Within ML-r2SCAN meta-GGA, CuGa2Rh (space group #123) is found to have a lowest plasma frequency of 5.30 eV.
Within ML-r2SCAN meta-GGA, Hf2Rh5Ta (space group #55) is found to have a lowest plasma frequency of 2.43 eV.